# A fitted model's guesses for materials that may not exist

ScMg4Ag [P4/mmm]
functional: ML-r2SCAN
interband ε_2 at 0.75 eV: 50.2

Sc6Ir5Ge [Immm]
functional: ML-r2SCAN
interband ε_2 at 0.75 eV: 82

Y₄Rh₃Ni [P4/mmm, #123]
functional: ML-r2SCAN
interband ε_2 at 0.75 eV: 44.3

SeRhO4 [Fm-3m]
functional: ML-r²SCAN+U
interband ε_2 at 0.75 eV: 11.5

Ti2Ru5AlSi2 [P4/mmm]
functional: ML-r2SCAN
interband ε_2 at 0.75 eV: 7.8

LaCo₂B₆ [Immm, #71]
functional: ML-r2SCAN
interband ε_2 at 0.75 eV: 31.0

Mg₅Ag₆Ga [Immm, #71]
functional: ML-r2SCAN
interband ε_2 at 0.75 eV: 29.7

Ba7SrCa8Al4 [P4/mmm]
functional: ML-r2SCAN
interband ε_2 at 0.75 eV: 37.5

Y₃MgRh₂ [Cmc2₁, #36]
functional: ML-r2SCAN
interband ε_2 at 0.75 eV: 49.5

La₆CoNi₁₂P₁₀Au₃ [Imm2, #44]
functional: ML-r2SCAN
interband ε_2 at 0.75 eV: 34.9

Mg₂RuRh [Fm3̄m, #225]
functional: ML-r2SCAN
interband ε_2 at 0.75 eV: 24.1

MgAgZnSb2 [I4mm]
functional: ML-r2SCAN
interband ε_2 at 0.75 eV: 30.4

RuIrSi₂ [Cm, #8]
functional: ML-r2SCAN
interband ε_2 at 0.75 eV: 16.3

Ce4Cu3O4Re4 [I-42m]
functional: ML-r2SCAN
interband ε_2 at 0.75 eV: 30.5

La3CuGe3 [C2/m]
functional: ML-r2SCAN
interband ε_2 at 0.75 eV: 27.6

SrAuAl2Sn [I4mm]
functional: ML-r2SCAN
interband ε_2 at 0.75 eV: 21.2

SrZnMg₂ [Cmcm, #63]
functional: ML-r2SCAN
interband ε_2 at 0.75 eV: 44.9

Rh3BPt4 [I4/mmm]
functional: ML-r2SCAN
interband ε_2 at 0.75 eV: 101

CuIn₂S₄ [I4̄2m, #121]
functional: ML-r2SCAN
interband ε_2 at 0.75 eV: 3.69

CrCo₂Ir [I4/mmm, #139]
functional: ML-r2SCAN
interband ε_2 at 0.75 eV: 48.8

Ca₂MgGa₇Co₅Cu₅ [Pc, #7]
functional: ML-r2SCAN
interband ε_2 at 0.75 eV: 52

NbReIr6 [P-3c1]
functional: ML-r2SCAN
interband ε_2 at 0.75 eV: 46.3

La₂AuZn₃In₄ [P4̄m2, #115]
functional: ML-r2SCAN
interband ε_2 at 0.75 eV: 32.6

ScZn₂Ge₂ [Cmcm, #63]
functional: ML-r2SCAN
interband ε_2 at 0.75 eV: 52

Ti₄Pt₂C₃ [P4/mmm, #123]
functional: ML-r2SCAN
interband ε_2 at 0.75 eV: 40.5

La₃Ag₉In₂ [Immm, #71]
functional: ML-r2SCAN
interband ε_2 at 0.75 eV: 62

La₃Fe₂Sn₄Ge₂Ru₄ [P4̄2m, #111]
functional: ML-r2SCAN
interband ε_2 at 0.75 eV: 35.8

Ba2MoYS4 [P2/m]
functional: ML-r²SCAN+rVV10
interband ε_2 at 0.75 eV: 6.2

LaTiSb₂Au₂ [P6₃mc, #186]
functional: ML-r2SCAN
interband ε_2 at 0.75 eV: 23.3

Mg3YCu2In3 [P-62m]
functional: ML-r2SCAN
interband ε_2 at 0.75 eV: 50.7

LaSrZn [P4/nmm]
functional: ML-r2SCAN
interband ε_2 at 0.75 eV: 38.2

TiTa₂Cr₆ [P3̄1m, #162]
functional: ML-r2SCAN
interband ε_2 at 0.75 eV: 40.5